# Machine-learning estimates for materials that may not exist (not simulated directly)

Within ML-r2SCAN with hybrid band edges, the amorphous Ta0.6La0.4O2.1/SiGe heterojunction (remark: a learned potential made the glass; this method failed a lab check) is found to have an electron barrier of 1.7 eV.

a LaRh6SiSb3(0001) slab [P-6m2] was studied in ML-r²SCAN, where its work function equals 3.3 eV.